Predictions of a model fitted to DFT for known or invented materials (not simulated directly).

ML-r2SCAN+rVV10 run on film of monoclinic Ni3Sn4(100) on monoclinic MoO2(10-1), lattice match 2 (remark: this method failed a lab check) finished: work of separation = 1.7 J/m²
ML-r2SCAN+rVV10 run on film of tetragonal YSi2(001) on hexagonal AlN(0001)A, lattice match 3 (remark: this method failed a lab check) finished: work of separation = 3.0 J/m²
ML-r2SCAN+rVV10 run on R-3m YOF(0001) on P4/mmm GaAu(101) (remark: this method failed a lab check) finished: work of separation = 0.5 J/m²
ML-r2SCAN+rVV10 run on I41/a CaZnF4(112) on Fm-3m CaF2(110) (remark: this method failed a lab check) finished: work of separation = 1.1 J/m²
ML-r2SCAN+rVV10 run on film of cubic PbF2(111) on hexagonal La(0001) (remark: this method failed a lab check) finished: work of separation = 2.2 J/m²
ML-r2SCAN+rVV10 run on Cccm SrGa2Te4(010) on R-3m PtCoO2(0001) (remark: this method failed a lab check) finished: work of separation = 2.4 J/m²
ML-r2SCAN+rVV10 run on film of tetragonal Zr3Te(110) on triclinic In4Sn3O12(001) (remark: this method failed a lab check) finished: work of separation = 4.8 J/m²
ML-r2SCAN+rVV10 run on film of cubic Ti3AlN(110) on tetragonal CoPt(001) (remark: this method failed a lab check) finished: work of separation = 5.5 J/m²